Q: What does ML-HSE06, on the structure from r2SCAN give for Ca5 Sn1 Te6 [#12]?
A: The ε_∞ (HSE06) is 6.82.